ML estimates for materials that may not exist (not first-principles results)

formula & space group & method & bulk modulus K [GPa] \\
\hline
trigonal Zr$_2$NH & P3m1, No. 156 & ML-PBEsol & 186 \\
trigonal Ba$_4$LaAsO & P3m1, No. 156 & ML-r2SCAN+rVV10 & 14.8 \\
orthorhombic Mg$_{12}$In$_6$Al & Ibam, No. 72 & ML-r2SCAN & 43.5 \\
monoclinic V$_5$Mo & C2/m, No. 12 & ML-r2SCAN & 174 \\
Sr2Al2Pd & C2/m & ML-r2SCAN & 38.6 \\
rhombohedral Zn$_3$Ta$_2$Se$_8$ & R$\bar{3}$m, No. 166 & ML-r2SCAN+rVV10 & 34.5 \\
K4CaI6 & R-3c & ML-r2SCAN & 12.0 \\
cubic Zr$_2$Rh$_6$H & Fm$\bar{3}$m, No. 225 & ML-PBEsol & 243 \\
orthorhombic Cs$_2$ZnTiSe$_4$ & Fddd, No. 70 & ML-r2SCAN+rVV10 & 17.7 \\
triclinic BaAu$_2$GeSeS$_3$ & P1, No. 1 & ML-r2SCAN+rVV10 & 34.2 \\
monoclinic K$_3$Bi$_2$NpS$_6$ & P2$_1$, No. 4 & ML-r2SCAN+rVV10 & 35.0 \\
monoclinic Mn$_2$VSbO$_6$ & P2$_1$/c, No. 14 & ML-r2SCAN+U & 184 \\
Hg4Te3S & P-43m & ML-r2SCAN & 43.5 \\
rhombohedral HfNb$_2$C$_2$ & R$\bar{3}$m, No. 166 & ML-r2SCAN & 236 \\
hexagonal IrMn$_3$Ge$_2$ & P6$_3$/mmc, No. 194 & ML-r2SCAN & 123 \\
cubic Hf$_{15}$Ta$_4$Al$_5$Ni$_{16}$ & Fm$\bar{3}$m, No. 225 & ML-r2SCAN & 164 \\